Actually the ML-estimated modulus of compression of Sn2.9Ge0.1N2 is 104 GPa.

The ML-estimated bulk modulus B of CdBr is usually quoted as 19.8 GPa.

OK so LaEu2P3 has an ML-estimated bulk modulus of 69 GPa.